Estimates for ideal, clean interfaces

ML-predicted r2SCAN+rVV10 gives P21212 Pd7Se4(010) on Pnma ZrPtGe(001) a work of separation per unit area of 2.69 J/m2.
ML-predicted r2SCAN+rVV10 gives a film of hexagonal Ti(0001) on cubic SiGe(110) (remark: this method failed a lab check: work of separation) a work of separation per unit area of 3.57 J/m2.
ML-predicted r2SCAN+rVV10 gives a film of hexagonal Mg(10$\bar{1}$1) on orthorhombic Y$_{3}$Ge$_{5}$(010) a work of separation per unit area of 1.43 J/m2.
ML-predicted r2SCAN+rVV10 gives a film of delafossite PtCoO$_{2}$(0001) on trigonal Ta$_{2}$C(0001) a work of separation per unit area of 7.47 J/m2.
ML-predicted r2SCAN+rVV10 gives Fm-3m LiCl(100) on P63/mmc Na3P(0001) a work of separation per unit area of 0.33 J/m2.
ML-predicted r2SCAN+rVV10 gives a film of tetragonal Mn$_{3}$Ga(001) on cubic PbTe(110) (remark: this method failed a lab check: work of separation) a work of separation per unit area of 1.42 J/m2.
ML-predicted r2SCAN+rVV10 gives Pm-3m NdCd(100) on Fm-3m RbBr(100) (remark: this method failed a lab check: work of separation) a work of separation per unit area of 0.36 J/m2.
ML-predicted r2SCAN+rVV10 predicts that I4/mcm Ta2Si(101) on Pm-3n V3Sb(100) has a work of separation per unit area of 4.51 J/m2.
ML-predicted r2SCAN+rVV10 gives P63/mmc Ho(0001) on I41/amd WB(001) a work of separation per unit area of 3.83 J/m2.
ML-predicted r2SCAN+rVV10 predicts that Pnnm Pd2B(010) on I41/amd Sn(101) has a work of separation per unit area of 2.14 J/m2.
ML-predicted r2SCAN+rVV10 predicts that molybdenum disilicide-structured MoSi$_{2}$(101) with a Nb(110) overlayer (remark: this method has passed no lab check, and failed one on pairs that react) has an interface separation energy of 4.2 J/m2.
ML-predicted r2SCAN+rVV10 gives F-43m YPtSb(110) on Pnma Ca3SiO(001) a work of separation per unit area of 1.54 J/m2.
ML-predicted r2SCAN+rVV10 predicts that I4/mmm ZrH2(101) on R-3m MgAl2Se4(0001) (remark: this method failed a lab check: work of separation) has a work of separation per unit area of 0.3 J/m2.
ML-predicted r2SCAN+rVV10 gives a film of orthorhombic HfSi$_{2}$(010) on orthorhombic Gd$_{3}$NbO$_{7}$(010) (remark: this method failed a lab check: work of separation) a work of separation per unit area of 1.3 J/m2.
ML-predicted r2SCAN+rVV10 predicts that P-3m1 Ag2F(10-10) on Pnma LaLuO3(100) (remark: this method failed a lab check: work of separation) has a work of separation per unit area of 1.45 J/m2.
ML-predicted r2SCAN+rVV10 gives a film of C15 YRh$_{2}$(111) on B2 ErMg(110) a work of separation per unit area of 2.97 J/m2.